Estimates, from a fitted model

Columns: ML-estimated band gap [electronvolts]; ML-estimated bulk modulus B [GPa]; ML-estimated Debye temperature [K]; ML-estimated dielectric constant; ML-estimated average atomic volume [Å³]
Cu0.4Cd0.6Br (Fm-3m, No. 225) 2.30 28.2 151 10.8 25.9
Er3.84Tb0.16P6H3C3O18 5.87 55 347 6.6 13.77
HfS6Sn 1.93 35.5 244 10.8 21.6
FMgTe 1.72 42.1 272 10.7 20.3
BaLaAg0.97Tl0.03S3 2.62 52 243 14.9 25.7
AlCl2.97F0.03 6.94 16.9 247 5.2 22.4
K1.2Rb0.8PdCl4 1.86 13.9 176 5.0 30.5
As2CeCu2S7 1.40 36.7 248 12.6 21.7
GaRbSe2 2.71 23.8 174 8.3 30.2
Mg0.15Cd0.6Al2.1Te4Ag0.2 1.88 32.2 194 10.1 31.4
BaY2Sb4Te10 0.40 34.4 180 60 32.8
Si0.9Sn0.1 0.88 88 500 12.8 21.2
As2HO7Tl 3.20 48.6 279 10.0 12.93
BaSe0.92S0.08O4 5.29 51 282 10.0 15.70
Na2Nd2CdS5 2.89 47.6 267 15.0 23.7
CdSe0.25O0.75 1.57 100 240 14.5 16.94